Approximate values: calculated results with some random noise added.

With approximate DFT-HSE06, the complex binding energy (> 0 is attractive) for Fermi energy at the valence band edge for B on C's site next to B on C's site in 3C-SiC (F-43m) is about 0.62 eV.
For the Si–vacancy complex (Si_Hf–V_O) in monoclinic HfO2 (P21/c), approximate DFT-HSE06 gives the complex binding energy (> 0 is attractive) for (Si_Hf-V_O)^{+2} from Si_Hf^{0} + V_O^{+2} as about 0.95 eV.
Applied to the S–Sr complex (S_O–Sr_Hf) in monoclinic HfO2, approximate DFT-r2SCAN gives the complex binding energy (> 0 is attractive) for (S_O-Sr_Hf)^{0} from S_O^{+2} + Sr_Hf^{-2} as 1.72 eV.
The predicted complex binding energy (> 0 is attractive) for Fermi energy at mid-gap for F on O's site next to N on O's site in rhombohedral LaAlO3 (R-3c), using approximate DFT-HSE06, is about 0.01 eV.
The predicted complex binding energy (> 0 is attractive) for (Be_B-Mg_B)^{+2} from Be_B^{0} + Mg_B^{+1} + h⁺ for the Be–Mg complex (Be_B–Mg_B) in h-BN (remark: Be_B–Mg_B(+2) can rearrange into a lower defect), using approximate DFT-HSE06, is about 1.00 eV.
Based on approximate PBE0, the complex binding energy (> 0 is attractive) for (Ca_Zr-V_O)^{0} from Ca_Zr^{-2} + V_O^{+2} for the Ca–vacancy complex (Ca_Zr–V_O) in baddeleyite (ZrO2) is estimated at about 1.35 eV.
Approximate DFT-HSE06 complex binding energy (> 0 is attractive) for Fermi level at the host's own trapped hole's level for S on O's site next to interstitial Li in monoclinic HfO2 (P21/c) (remark: S_O–Li_i(+7) may not be converged; the host may rearrange around S_O–Li_i(+7); S_O(+8) may not be converged; a level of S_O–Li_i may be missing): -2.0 eV.
